Neural-network predictions for known or invented materials (not first-principles results):

Crystal & Space group & Theory & Result \\
\hline
Sc$_2$MgTiO & No. 123 & ML-r2SCAN & plasma frequency ω$_p$ 1.8 eV \\
Sc$_5$HfZn$_4$ & No. 123 & ML-r2SCAN & plasma frequency ω$_p$ 3.3 eV \\
Ir$_2$Ga$_2$Al & No. 139 & ML-r2SCAN & plasma frequency ω$_p$ 5.1 eV \\
MgSc$_2$Ga$_6$Ge$_3$ & No. 221 & ML-r2SCAN & r2SCAN plasma frequency 7.0 eV \\
Pd8PTe2 & Immm & ML-r2SCAN & plasma frequency ω$_p$ 3.7 eV \\
Th2Pd5Ag & I4/mmm & ML-r2SCAN & plasma frequency ω$_p$ 3.7 eV \\
palladium sulfide & No. 65 & ML-r2SCAN+rVV10, from the Fermi surface & average plasma frequency 0.8 eV \\
YFe$_2$P$_2$Rh$_{15}$ & No. 107 & ML-r2SCAN & plasma frequency ω$_p$ 3.1 eV \\
Li$_4$RhH$_4$ & No. 64 & ML-r2SCAN & plasma frequency ω$_p$ 3.5 eV \\
AgNi$_2$Te$_3$ & No. 164 & ML-r2SCAN & plasma frequency ω$_p$ 2.2 eV \\
Zr3Sc4Al2C8 & Pmma & ML-r2SCAN & r2SCAN plasma frequency 2.9 eV \\
TaVCo & No. 140 & ML-r2SCAN & plasma frequency ω$_p$ 2.9 eV \\
LiY2TiTeSe2 & P-3m1 & ML-r2SCAN+rVV10 & plasma frequency ω$_p$ 1.9 eV \\
MnAlV$_6$Mo$_7$W$_7$ & No. 38 & ML-r2SCAN & plasma frequency ω$_p$ 3.7 eV \\
MgBe$_{13}$ & No. 6 & ML-r2SCAN & plasma frequency ω$_p$ 4.2 eV \\
CaThMn$_3$Al$_2$Si$_6$ & No. 25 & ML-r2SCAN & plasma frequency ω$_p$ 2.0 eV \\
CaRu$_4$ZnAl$_2$ & No. 166 & ML-r2SCAN & plasma frequency ω$_p$ 3.9 eV \\
Hf$_3$CSb & No. 221 & ML-r2SCAN, from the Fermi surface & average plasma frequency 4.6 eV \\
UPtPd & No. 40 & ML-r2SCAN & plasma frequency ω$_p$ 2.2 eV \\
NbFe$_2$Rh$_3$ & No. 115 & ML-r2SCAN & plasma frequency ω$_p$ 3.8 eV \\
Sc$_4$SbO$_2$ & No. 66 & ML-r2SCAN & plasma frequency ω$_p$ 2.2 eV \\
Sc$_2$TaC$_3$ & No. 139 & ML-r2SCAN & plasma frequency ω$_p$ 5.2 eV \\
Mg$_2$CoIn & No. 194 & ML-r2SCAN & plasma frequency ω$_p$ 2.7 eV \\
Y$_3$RhPt$_2$In$_2$Si & No. 38 & ML-r2SCAN & plasma frequency ω$_p$ 3.6 eV \\
Sr$_2$Zr$_2$Sc$_4$Co$_2$P$_5$ & No. 38 & ML-r2SCAN & plasma frequency ω$_p$ 1.7 eV \\
CuGeNi4 & I41/amd & ML-r2SCAN & plasma frequency ω$_p$ 4.8 eV \\
Ba$_4$Pd$_3$Ga & No. 25 & ML-r2SCAN & plasma frequency ω$_p$ 2.5 eV \\
TiHSe & No. 8 & ML-r2SCAN+rVV10 & plasma frequency ω$_p$ 0.9 eV \\
Ni$_3$S$_8$ & No. 148 & ML-r2SCAN+rVV10 & plasma frequency ω$_p$ 2.6 eV \\
Ta$_4$Si$_3$ & No. 62 & ML-r2SCAN & plasma frequency ω$_p$ 2.8 eV \\
ZnNbN & No. 6 & ML-r2SCAN & plasma frequency ω$_p$ 4.0 eV \\
Sr$_3$Si$_2$ & No. 127 & ML-r2SCAN & plasma frequency ω$_p$ 2.0 eV \\